Values estimated by a neural network for materials that may not exist

| crystal | functional | remark | separation work [J/m^2] |
|---|---|---|---|
| sodium (110) deposited on Co-terminated cobalt monosilicide (111) (FeSi structure) | ML-r2SCAN+rVV10 | this method failed a lab check | 1.56 |
| gallium (010) deposited on tantalum carbide (110) (rock salt structure) | ML-r2SCAN+rVV10 | this method failed a lab check | 3.10 |
| ruthenium aluminide (110) deposited on magnesium orthosilicate (100) (olivine structure) | ML-r2SCAN+rVV10 | this method failed a lab check | 0.99 |
| Ni(001) on V-ended VB2(0001) (aluminium diboride structure) | ML-r2SCAN+rVV10 | this method failed a lab check | 5.66 |
| beryllium (0001) deposited on scandium oxide (110) (bixbyite structure) | ML-r2SCAN+rVV10 | this method failed a lab check | 1.17 |
| tantalum (110) deposited on gallium oxide (112̄0) (corundum structure) | ML-r2SCAN+rVV10 | this method failed a lab check | 3.37 |
| strontium (001) deposited on alumina (0001) (corundum structure) | ML-r2SCAN+rVV10 | this method failed a lab check | 1.48 |
| Bi(0001) on MgO(001) (rock salt structure) | ML-r2SCAN+rVV10 | this method failed a lab check | 0.31 |
| Pd(001) on SiC(110) (zinc blende structure) | ML-r2SCAN+rVV10 | this method failed a lab check | 3.78 |
| Re(0001) on SnO(001) (litharge structure) | ML-r2SCAN+rVV10 | this method failed a lab check | 1.66 |
| cobalt (0001) deposited on Ti-terminated titanium diboride (0001) (aluminium diboride structure) | ML-r2SCAN+rVV10 | this method failed a lab check | 5.24 |
| platinum (001) deposited on B-terminated vanadium diboride (0001) (aluminium diboride structure) | ML-r2SCAN+rVV10 | this method failed a lab check | 4.39 |
| tantalum (110) deposited on boron nitride (110) (zinc blende structure) | ML-r2SCAN+rVV10 | this method failed a lab check | 2.96 |
| antimony (0001) deposited on tantalum disilicide (101̄1) (C40 structure) | ML-r2SCAN+rVV10 | this method failed a lab check | 1.12 |
| lanthanum (111) deposited on zirconia (110) (polar orthorhombic hafnia structure) | ML-r2SCAN+rVV10 | this method failed a lab check | 1.89 |
| iridium (111) deposited on Hf-terminated strontium hafnate (010) (orthorhombic perovskite structure) | ML-r2SCAN+rVV10 | this method failed a lab check | 1.56 |
| zinc (0001) deposited on magnesium titanate (0001) (ilmenite structure) | ML-r2SCAN+rVV10 | this method failed a lab check | 0.68 |
| TiN(001) on ScB2(10−11) (aluminium diboride structure) | ML-r2SCAN+rVV10 | this method failed a lab check | 1.85 |
| titanium nitride (001) deposited on tantalum monoboride (101) (CrB structure) | ML-r2SCAN+rVV10 | this method failed a lab check | 2.51 |
| lead (111) deposited on lanthanum gallate (120) (orthorhombic perovskite structure) | ML-r2SCAN+rVV10 | this method failed a lab check | 0.51 |
| ruthenium (0001) deposited on nickel germanide (011) (MnP structure) | ML-r2SCAN+rVV10 | this method failed a lab check | 3.33 |
| nickel monoaluminide (110) deposited on niobium pentoxide (110) (B-type pentoxide structure) | ML-r2SCAN+rVV10 | this method failed a lab check | 1.03 |
| Cu(111) on ZrO2(100) (polar orthorhombic hafnia structure) | ML-r2SCAN+rVV10 | this method failed a lab check | 0.96 |
| Au(111) on Ti-ended Ti2GaC(0001) (211 MAX structure) | ML-r2SCAN+rVV10 | this method failed a lab check | 4.33 |